Surrogate-model predictions (not first-principles results).

ML-r2SCAN run on NbCoO4 (Cmc21) finished: CBM effective mass = 1.9 m_e
ML-HSE06 with spin-orbit coupling where it matters, over all directions run on CaSr2MgSi2O8 (P-3m1) finished: CBM effective mass = 0.4 m_e
ML-r2SCAN run on Ra4ZnCuTeWO12 (Cm) finished: CBM effective mass = 6 m_e
ML-r2SCAN+U run on Na2CdCoF6 (R3) finished: CBM effective mass = 0.6 m_e
ML-r2SCAN+rVV10 run on Hf2Mg2CS2O6 (P21/c) finished: CBM effective mass = 1.6 m_e
ML-r2SCAN run on LaGa(BO3)2 (P312) finished: CBM effective mass = 2.1 m_e
ML-r2SCAN+rVV10 run on PbMgCaO4 (Imma) finished: CBM effective mass = 0.4 m_e
ML-r2SCAN+rVV10 run on CsCuHfSe3 (Pnma) finished: CBM effective mass = 0.8 m_e
ML-r2SCAN+rVV10 run on C6H4N3BiO3S (P21/c) finished: CBM effective mass = 4 m_e
ML-r2SCAN run on SrY2O4 (Cmcm) finished: CBM effective mass = 0.7 m_e
ML-r2SCAN run on SbAgS2 (P21/c) finished: CBM effective mass = 0.6 m_e
ML-r2SCAN run on Li6Bi2As2O11 (P2/c) finished: CBM effective mass = 0.8 m_e
ML-r2SCAN run on Ca9BiP2N3 (I41/a) finished: CBM effective mass = 0.4 m_e
ML-r2SCAN run on BiLaTeO6 (P-31c) finished: CBM effective mass = 0.7 m_e
ML-r2SCAN+rVV10 run on Sr5Ga2S8 (Cmce) finished: CBM effective mass = 0.5 m_e
ML-r2SCAN run on Ba2YbSbO6 (Fm-3m) finished: CBM effective mass = 17 m_e
ML-r2SCAN+rVV10 run on Y7Cu3Te12 (P1) finished: CBM effective mass = 0.5 m_e
ML-r2SCAN run on KCr5S8 (C2/m) finished: CBM effective mass = 2.4 m_e
ML-r2SCAN+rVV10 run on Tl2H6N8O3 (P-1) finished: CBM effective mass = 2.1 m_e
ML-r2SCAN+U run on Li9Mo13O24 (C2/m) finished: CBM effective mass = 7 m_e
ML-r2SCAN+rVV10 run on Rb2GeSe3 (P-1) finished: CBM effective mass = 1.3 m_e
ML-r2SCAN+U+rVV10 run on RbBaVCl6 (P312) finished: CBM effective mass = 15 m_e
ML-r2SCAN+rVV10 run on Sr2As2S5 (Pca21) finished: CBM effective mass = 0.6 m_e
ML-r2SCAN run on NaPH (P-4m2) finished: CBM effective mass = 0.4 m_e
ML-r2SCAN run on NbO(PO4) (P41212) finished: CBM effective mass = 2.0 m_e
ML-r2SCAN run on ZnGa2GeN4 (I-42m) finished: CBM effective mass = 0.19 m_e
ML-r2SCAN+U run on Sr3La2In3CoO13 (P-1) finished: CBM effective mass = 7 m_e
ML-r2SCAN+rVV10 run on Ba5Sn5SeS8O (C2/m) finished: CBM effective mass = 0.4 m_e
ML-r2SCAN run on NaBaIrH6 (F-43m) finished: CBM effective mass = 0.7 m_e
ML-r2SCAN run on TlF2 (C2/c) finished: CBM effective mass = 1.0 m_e
ML-r2SCAN+rVV10 run on C10H10NbNO3S (P-1) finished: CBM effective mass = 8 m_e
ML-r2SCAN run on Cd2Ge2SbN3 (C2) finished: CBM effective mass = 0.11 m_e